Machine-learning estimates, not calculations

Compound, Theory, Remark, Result
Ca3PN(110) (Pm-3m) on top of CsPbBr3(110) (Pm-3m), ML-r²SCAN+rVV10, -, work of interfacial separation 0.6 J m⁻²
SnO(001) (P4/nmm) on top of CaCN2(01-12) (R-3m), ML-r²SCAN+rVV10, -, work of interfacial separation 0.3 J m⁻²
Ni3Sn4(100) (C2/m) on top of Ti6Ge5(110) (Ibam), ML-r²SCAN+rVV10, -, work of interfacial separation 2.7 J m⁻²
Fd-3m LaNi2(100) on Pm-3m Sc3InN(100), ML-r²SCAN+rVV10, -, work of interfacial separation 2.5 J m⁻²
Bi(0001) (R-3m) on top of RbErO2(10-14) (R-3m), ML-r²SCAN+rVV10, this method failed a lab check: work of separation, work of interfacial separation 0.3 J m⁻²
TbHg(110) (Pm-3m) on top of ZrGe(010) (Pnma), ML-r²SCAN+rVV10, -, work of interfacial separation 2.4 J m⁻²
Be(0001) (P63/mmc) on top of TaSe3(10-1) (P21/m), ML-r²SCAN+rVV10, -, work of interfacial separation 0.4 J m⁻²
Nb3Sn(111) (Pm-3n) on top of Bi3Se4(0001) (R-3m), ML-r²SCAN+rVV10, -, work of interfacial separation 2.8 J m⁻²
ZrSi2(010) (Cmcm) on top of MgCu2(100) (Fd-3m), ML-r²SCAN+rVV10, -, work of interfacial separation 2.8 J m⁻²
HoTl(111) (Pm-3m) on top of CdTe(111)B (F-43m), ML-r²SCAN+rVV10, this method failed a lab check: work of separation, work of interfacial separation 1.6 J m⁻²
Pt(111) (Fm-3m) on top of CsCl(100) (Pm-3m), ML-r²SCAN+rVV10, this method failed a lab check: work of separation, work of interfacial separation 0.7 J m⁻²
Sr2Nb5O9(001) (P4/mmm) on top of Co2FeAl(100) (Fm-3m), ML-r²SCAN+rVV10, -, work of interfacial separation 3.1 J m⁻²
MoP2(010) (Cmc21) on top of NiSb(10-11) (P63/mmc), ML-r²SCAN+rVV10, -, work of interfacial separation 1.9 J m⁻²
Cu(110) (Fm-3m) on top of NiSb(10-11) (P63/mmc), ML-r²SCAN+rVV10, -, work of interfacial separation 2.8 J m⁻²
Co2MnSi(111) (Fm-3m) on top of C(0001) (P63/mmc), ML-r²SCAN+rVV10, -, work of interfacial separation 1 J m⁻²
Cu2CdSnTe4(101) (I-42m) on top of RbDyO2(10-14) (R-3m), ML-r²SCAN+rVV10, -, work of interfacial separation 0.6 J m⁻²
Ti2AlC(0001) (P63/mmc) on top of Cu2ZnGeS4(103) (I-42m), ML-r²SCAN+rVV10, this method failed a lab check: work of separation, work of interfacial separation 3.6 J m⁻²
ZrPtGe(100) (Pnma) on top of Mo3B2(100) (P4/mbm), ML-r²SCAN+rVV10, -, work of interfacial separation 4.1 J m⁻²
TaN(100) (Fm-3m) on top of SrGa4(103) (I4/mmm), ML-r²SCAN+rVV10, -, work of interfacial separation 1.3 J m⁻²
Cmcm ZrSi2(001) on Fd-3m C(110), ML-r²SCAN+rVV10, this method failed a lab check: work of separation, work of interfacial separation 4.2 J m⁻²
R-3c GaBO3(10-11) on Fm-3m RbCl(110), ML-r²SCAN+rVV10, -, work of interfacial separation 0.5 J m⁻²
K2Pt(111) (Fm-3m) on top of RuTe2(111) (Pa-3), ML-r²SCAN+rVV10, -, work of interfacial separation 1.1 J m⁻²
P63/mmc Ti3Al(0001) on R-3c Fe2O3(0001), ML-r²SCAN+rVV10, this method failed a lab check: work of separation, work of interfacial separation 3.2 J m⁻²
La(0001) (P63/mmc) on top of BaMg2As2(0001) (P-3m1), ML-r²SCAN+rVV10, this method failed a lab check: work of separation, work of interfacial separation 1.3 J m⁻²
Pd(001) on top of MgB-terminated aluminium diboride-type MgB2(10−14), ML-r²SCAN+rVV10, "this method has passed no lab check, and failed one on pairs that react", work of separation (WoS) 3.7 J m⁻²
Cs2TeBr6(100) (Fm-3m) on top of MgS(100) (Fm-3m), ML-r²SCAN+rVV10, -, work of interfacial separation 0.1 J m⁻²
Zr(0001) (P63/mmc) on top of GaN(0001)B (P63mc), ML-r²SCAN+rVV10, this method failed a lab check: work of separation, work of interfacial separation 4.2 J m⁻²
Ni(001) on top of B-terminated aluminium diboride-type AlB2(0001), ML-r²SCAN+rVV10, "this method has passed no lab check, and failed one on pairs that react", work of separation (WoS) 4.4 J m⁻²
R-3 Mo3Te4(10-11) on P63/mmc Os(0001), ML-r²SCAN+rVV10, -, work of interfacial separation 2 J m⁻²
YZn(110) (Pm-3m) on top of YGe3(010) (Cmcm), ML-r²SCAN+rVV10, -, work of interfacial separation 2.7 J m⁻²
TaNi3(100) (Pmmn) on top of Nb3Au(110) (Pm-3n), ML-r²SCAN+rVV10, -, work of interfacial separation 4.5 J m⁻²
ZrW2(111) (Fd-3m) on top of MnGa(001) (P4/mmm), ML-r²SCAN+rVV10, -, work of interfacial separation 4.9 J m⁻²